Estimates, from a fitted model

# ML-estimated formation enthalpy [eV/atom]; ML-estimated incompressibility [GPa]
Pr<sub>3</sub>Si<sub>2</sub> (space group P4<sub>2</sub>/mnm): -0.75 61
V<sub>8</sub>Cu: -0.03 160
V2N (space group I41/amd): -0.94 260
Ba<sub>3</sub>Gd<sub>2</sub>S<sub>10</sub>Sn<sub>2</sub>: -1.81 52
Nb<sub>3</sub>O<sub>5</sub>: -2.63 210
SnCl<sub>4</sub>: -1.07 8
Li<sub>3</sub>InN<sub>2</sub>: -0.49 90
HfMg<sub>2</sub>: -0.01 64